(101)-oriented tetragonal FeNi4 surface (space group #87)
functional: ML-r2SCAN
E_vac − EF: 4.4 eV

(NH4)2V3S8 (space group P4bm)
functional: ML-HSE06
predicted electronic band gap: 1.7 eV

orthorhombic Zn2ScFeO5 (space group #36)
functional: ML-r2SCAN
predicted electronic band gap: 1.6 eV

monoclinic La2CrO6 (space group #15), T/K = 300
functional: ML-r2SCAN
isotopically pure lattice thermal conductivity: 2.0 W/mK